Estimates, from a fitted model

For each compound: ML-estimated highest phonon frequency [meV]; ML-estimated ΔH_f [eV/atom]; ML-estimated thermal conductivity [W/(m K)]
O8 Pd1 Pr2 Se2 | 100 -2.12 1.79
Cl2 H4 Ni1 O4 Pb2 | 347 -1.16 1.15
Al3 Mg2 Sb5 Zn1 | 40.3 -0.29 3.00
monoclinic Ca1 Mn1 O6 Tb2 [P2_1/c, No. 14] | 82.2 -3.25 2.08
Al2 Au3 Ba1 Ge3 Pr3 | 33.5 -0.80 8.1
LiOZrN | 83.1 -2.39 6.4
Cs1 K2 P1 | 20.3 -0.40 0.74
Fe1.5Mg0.5GeO4 | 97.6 -1.97 3.57
GeB3 | 128 -0.03 35.1
F4 Ga1 Li1 | 80.1 -3.07 4.91
Mo0.81W1.19Se4 | 42.2 -0.70 24.3
Bi3 Gd2 O25 V7 | 113 -2.43 1.70
Pd0.08Pb0.92O2 [P42/mnm] | 84.1 -0.91 8.5
Cr1 Fe1 Sb1 | 34.6 -0.08 5.00
Br3 In1 Ti1 | 36.3 -1.22 0.68
cubic Cu1 Mn1 [F-43m, No. 216] | 27.5 -0.02 44.5
As2 Ba4 S1 | 31.8 -1.53 0.67
Ba1 In1 | 11.7 -0.51 9.6
Na3CeS3 | 37.6 -1.76 1.65
P3 Zn1 | 57.8 -0.26 5.0
scandium(II) oxide | 55.4 -3.18 36.9
In2 Li1 Mg1 | 33.1 -0.26 72
Sr(HO)2 | 489 -2.01 8.1
Cr0.15Yb0.85AgSe | 25.7 -1.10 0.84
Suzuki-type Na6CdCl8 | 28.2 -1.96 1.39
LaNbS4 | 51.6 -1.64 1.31
CsSnSN | 93.8 -0.56 2.10
Br3 K1 Li2 O9 | 106 -0.74 1.12
Gd1 Se10 V1 W3 | 40.0 -0.74 2.08
La13 O20 | 52.1 -3.73 3.66
Ge3 Si2 Te8 | 53.4 -0.15 1.08
PtCoO1.96S0.04 | 94.2 -1.02 202